At the ML-DFT-HSE06 level, Na2O4Se (0 0 1) [Fddd] (from the bulk band edges) shows an ionization energy of 8.61 eV.
At the ML-DFT-r2SCAN level, F2NbO2Tl (1 0 -1) [P21/c] (from the bulk band edges) shows an ionization energy of 6.98 eV.
According to ML-r2SCAN+U, Ba2NiO9Se3 (0 0 1) [P-1] (from the bulk band edges) has an ionization energy of 5.79 eV.
According to ML-DFT-HSE06, Sb4Sr3 (1 3 0) [Fdd2] (from the bulk band edges) has an ionization energy of 4.08 eV.
At the ML-DFT-HSE06 level, CdCsKO7P2 (1 1 0) [Pmc21] (from the bulk band edges) shows an ionization energy of 6.74 eV.
According to ML-DFT-HSE06, Lu4O9Sr3 (01-12) [R-3] (from the bulk band edges) has an ionization energy of 5.08 eV.
At the ML-DFT-r2SCAN level, N2O2SnY2 (0001) [P63/mmc] (from the bulk band edges) shows an ionization energy of 5.46 eV.
At the ML-DFT-HSE06 level, C18H10N2O (0 0 1) [P-1] (from the bulk band edges) shows an ionization energy of 5.52 eV.
At the ML-DFT-r2SCAN level, CaO9Ru2Sr3 (0 0 1) [P21/c] (from the bulk band edges) shows an ionization energy of 3.90 eV.
At the ML-DFT-HSE06 level, the (11-22) surface of Ba8Bi15VO48 [P312] (from the bulk band edges) shows an ionization energy of 7.49 eV.
At the ML-DFT-HSE06 level, the (010) surface of Hf3O3N2 [Cm] (from the bulk band edges) shows an ionization energy of 6.07 eV.
At the ML-DFT-HSE06 level, Ba3In2O8 (0 0 1) [C2] (from the bulk band edges) shows an ionization energy of 4.38 eV.
At the ML-DFT-r2SCAN level, the (110) surface of MgPtMoO6 [I41/amd] (from the bulk band edges) shows an ionization energy of 7.12 eV.
According to ML-DFT-HSE06, AsB2FeO6 (1 0 0) [P-1] (from the bulk band edges) has an ionization energy of 7.07 eV.
According to ML-r2SCAN+U, AuBi3O7 (1 0 0) [P21] (from the bulk band edges) has an ionization energy of 5.30 eV.
At the ML-DFT-r2SCAN level, B16MgN16 (10-11) [P-6m2] (from the bulk band edges) shows an ionization energy of 5.03 eV.
At the ML-r2SCAN+rVV10 level, CsRbTe (1 0 0) [P4/nmm] (from the bulk band edges) shows an ionization energy of 3.36 eV.
According to ML-DFT-HSE06, C14H12Cl2N2O2Os (0 2 1) [C2/c] (from the bulk band edges) has an ionization energy of 6.06 eV.
At the ML-r2SCAN+U level, the (001) surface of VSb2O5 [C2/c] (from the bulk band edges) shows an ionization energy of 5.29 eV.
At the ML-DFT-HSE06 level, the (110) surface of Sr2Ru3O8 [C2/m] (from the bulk band edges) shows an ionization energy of 4.81 eV.
At the ML-DFT-HSE06 level, Mn3Ni2O8 (01-18) [R-3m] (from the bulk band edges) shows an ionization energy of 7.52 eV.
According to ML-DFT-r2SCAN, the (10-11) surface of Tl6CdF8 [R-3] (from the bulk band edges) has an ionization energy of 5.86 eV.
At the ML-DFT-HSE06 level, Li5Nb6O18 (1 0 0) [P1] (from the bulk band edges) shows an ionization energy of 7.87 eV.
According to ML-DFT-r2SCAN, GaLa3MnSe7 (11-20) [P63] (from the bulk band edges) has an ionization energy of 4.05 eV.
According to ML-DFT-r2SCAN, AcBN2 (1 0 0) [P-1] (from the bulk band edges) has an ionization energy of 3.40 eV.
At the ML-DFT-r2SCAN level, BeO5Si2 (1 0 0) [C2/c] (from the bulk band edges) shows an ionization energy of 7.92 eV.
At the ML-DFT-HSE06 level, O8Ti3Zn2 (3 1 -1) [C2/m] (from the bulk band edges) shows an ionization energy of 8.14 eV.
According to ML-r2SCAN+rVV10, AsCdSb (0 1 0) [Pna21] (from the bulk band edges) has an ionization energy of 4.75 eV.
At the ML-DFT-HSE06 level, CrO4Pt (0 1 1) [Cmcm] (from the bulk band edges) shows an ionization energy of 7.66 eV.
At the ML-r2SCAN+U level, the (112) surface of CoMnCrO4 [Imma] (from the bulk band edges) shows an ionization energy of 5.22 eV.
At the ML-r2SCAN+rVV10 level, CuIn2S2Sb (0 0 1) [I-4m2] (from the bulk band edges) shows an ionization energy of 4.98 eV.
According to ML-r2SCAN+rVV10, I3PbRb (0 1 0) [Cmcm] (from the bulk band edges) has an ionization energy of 5.65 eV.